Machine-learning estimates, not calculations

With surrogate HSE06, we obtain for the first-neighbour pair formed by the Sc-on-Hf substitution and the Cd_Hf substitutional defect in m-HfO2 (remark: shallow levels aren't counted) a transition level above valence band (0/-1) of 0.86 eV.